bilayer of In2S5 / ML-r2SCAN+rVV10 (remark: this method failed a lab check) / work of separation 0.380 J/m^2